Estimated by a model fitted to DFT

{"compound": "Bi₄Se₃(0001) (R3̄m) grown on TaSi₂(0001) (P6₄22)", "method": "ML-estimated r2SCAN+rVV10", "work of separation [J/m²]": 0.9}
{"compound": "LiPd(101̄0) (P6̄m2) grown on CsF(100) (Fm3̄m)", "method": "ML-estimated r2SCAN+rVV10", "remark": "this method failed a lab check: work of separation", "work of separation [J/m²]": 0.7}
{"compound": "Ta₄AlC₃(0001) (P6₃/mmc) grown on NiSi(001) (Pnma)", "method": "ML-estimated r2SCAN+rVV10", "work of separation [J/m²]": 4.1}
{"compound": "Cu(111) (Fm3̄m) grown on Zr₂InN(101̄0) (P6₃/mmc)", "method": "ML-estimated r2SCAN+rVV10", "work of separation [J/m²]": 1.9}
{"compound": "Cu(110) (Fm3̄m) grown on GeF₂(101) (P2₁2₁2₁)", "method": "ML-estimated r2SCAN+rVV10", "remark": "this method failed a lab check: work of separation", "work of separation [J/m²]": 0.9}
{"compound": "Ni₃Sn₄(100) (C2/m) grown on TiC(100) (Fm3̄m)", "method": "ML-estimated r2SCAN+rVV10", "work of separation [J/m²]": 2.3}
{"compound": "V₂AlC(0001) (P6₃/mmc) grown on ScAlN₂(100) (Pmc2₁) [wurtzite (11-20)]", "method": "ML-estimated r2SCAN+rVV10", "remark": "this method failed a lab check: work of separation", "work of separation [J/m²]": 3.9}
{"compound": "HfB₂(112̄0) (P6/mmm) grown on YZn(100) (Pm3̄m)", "method": "ML-estimated r2SCAN+rVV10", "work of separation [J/m²]": 3.7}
{"compound": "Rh(001)/cubic perovskite-type SrMoO₃(110)", "method": "ML-estimated r2SCAN+rVV10", "remark": "this method has passed no lab check, and failed one on pairs that react", "work of separation [J/m²]": 2.6}
{"compound": "Pnma PtSi(100) on P4/nmm ZrS(001)", "method": "ML-estimated r2SCAN+rVV10", "work of separation [J/m²]": 1.7}
{"compound": "TiSb₂(112) (I4/mcm) grown on ScPt(111) (Pm3̄m)", "method": "ML-estimated r2SCAN+rVV10", "work of separation [J/m²]": 2.1}
{"compound": "MgCu₂(110) (Fd3̄m) grown on Ta₅Ge₃(110) (I4/mcm)", "method": "ML-estimated r2SCAN+rVV10", "work of separation [J/m²]": 3.5}